Machine-learning estimates, not calculations

Task: estimate the surrogate r2SCAN+rVV10 result for Pm-3m PrHg(100) on P63/mmc Ta3AlC2(0001).
Answer: work per unit area to separate the interface into two free surfaces 3.04 J m-2

Q: What does surrogate r2SCAN+rVV10 give for Pm-3m ScPt(111) on Pm-3m LuPd(100)?
A: The work per unit area to separate the interface into two free surfaces is 3.37 J m-2.

Q: What does surrogate r2SCAN+rVV10 give for P63/mmc NiSb(0001) on P63/mmc Ti2AlN(0001)?
A: The work per unit area to separate the interface into two free surfaces is 4.26 J m-2.

Task: estimate the surrogate r2SCAN+rVV10 result for cubic LaRu2(111) deposited on TiO2(101) (P4_2/mnm) (remark: this method failed a lab check: work of separation).
Answer: work per unit area to separate the interface into two free surfaces 2.09 J m-2

Q: What does surrogate r2SCAN+rVV10 give for the Sr(001)/Li2O(111) (antifluorite structure) interface (remark: this method failed a lab check: a work of adhesion's change between two substrates)?
A: The reversible work per unit area to separate the interface into two free surfaces is 0.27 J m-2.

Task: estimate the surrogate r2SCAN+rVV10 result for Fm-3m Ir(100) on R-3m YOF(0001) (remark: this method failed a lab check: work of separation).
Answer: work per unit area to separate the interface into two free surfaces 0.47 J m-2

Task: estimate the surrogate r2SCAN+rVV10 result for the Sc(0001)/V-terminated V3Si(111) (A15 structure) interface (remark: this method has passed no lab check, and failed one on pairs that react).
Answer: reversible work per unit area to separate the interface into two free surfaces 3.63 J m-2

Q: What does surrogate r2SCAN+rVV10 give for α-W(110) deposited on rhombohedral CdCN2(01-12) (remark: this method failed a lab check: work of separation)?
A: The work per unit area to separate the interface into two free surfaces is 1.75 J m-2.